Machine-learning estimates, not calculations

Q: What does estimated HSE06 give for Be at a site normally held by Al in the first coordination shell of Sn on the Al sublattice in wurtzite AlN (P63mc)?
A: The charge-conserving binding energy for Be_Al(0) + Sn_Al(+1) → Be_Al–Sn_Al(+1) is 0.14 eV.

Q: What does ML-predicted HSE06 give for P on Si's site next to S on O's site in HfSiO4 (I41/amd)?
A: The binding energy (positive if they attract) (between neutral defects) is 1.09 eV.

Q: What does ML-HSE06 give for substitutional I on the N sublattice next to Li in place of one Ga atom in wurtzite GaN (P63mc)?
A: The binding energy of the +2 complex is 2.39 eV.

Q: What does surrogate HSE06 give for the Hf-on-Al substitution in the first coordination shell of Cl at an interstitial site in α-Al2O3?
A: The binding energy in the neutral charge state is 3.69 eV.

Task: estimate the estimated HSE06 result for P on Ga's site next to Sn on Ga's site in zinc-blende GaAs.
Answer: binding energy (positive if they attract) (Fermi level at the conduction band's bottom) 0.21 eV

Task: estimate the estimated HSE06 result for Se at a S site paired with a Co_i interstitial in 2H-MoS2 (P63/mmc).
Answer: neutral-state association energy -0.07 eV

Q: What does ML-estimated HSE06 give for the first-neighbour pair formed by a single K interstitial and substitutional Ti on the Si site in sinoite (Si2N2O)?
A: The pair binding energy (Ti_Si(0) + K_i(+1) → Ti_Si–K_i(+1)) is 0.37 eV.

Task: estimate the estimated HSE06 result for the Br_O-Mg_Sn pair in rutile SnO2.
Answer: binding energy of the -1 complex 1.62 eV

Task: estimate the ML-estimated HSE06 result for the Pd_Si-Mn_i pair in silicon.
Answer: equilibrium binding energy at the conduction band's bottom 1.43 eV

Task: estimate the ML-predicted HSE06 result for an O interstitial beside a K_Hf substitution in ferroelectric orthorhombic HfO2.
Answer: binding energy evaluated at mid-gap 0.03 eV

Q: What does ML-estimated HSE06 give for the Li_La-Re_Al complex in rhombohedral perovskite LaAlO3?
A: The binding energy (positive if they attract) (Li_La(-2) + Re_Al(+2) → Li_La–Re_Al(0)) is 1.01 eV.

Q: What does ML-predicted HSE06 give for the Hf_Ge substitutional defect with Ba on the Ge sublattice as its nearest neighbour in tetragonal GeO2?
A: The binding energy (attraction positive) for Ba_Ge(-2) + Hf_Ge(0) → Ba_Ge–Hf_Ge(-2) is 0.21 eV.

Q: What does ML-HSE06 give for P substituting for O next to Li at a site normally held by Si in quartz (SiO2) (P3221)?
A: The binding energy for all-neutral constituents is 7.18 eV.

Q: What does ML-HSE06 give for the nearest-neighbour configuration of Li occupying one Ge site and the Sn_Ge substitutional defect in zinc-blende SiGe (an ordered alloy)?
A: The complex binding energy for total charge 0 is 0.31 eV.

Task: estimate the surrogate HSE06 result for one Li atom in an interstitial position adjacent to a single Cl atom replacing Si in β-SiC.
Answer: binding energy (positive if they attract) (Cl_Si(-1) + Li_i(+1) → Cl_Si–Li_i(0)) 1.55 eV

Task: estimate the ML-HSE06 result for a complex of O substituting for S and a Be atom at an interstitial site in bulk 2H-WS2.
Answer: binding energy of the +2 complex 0.28 eV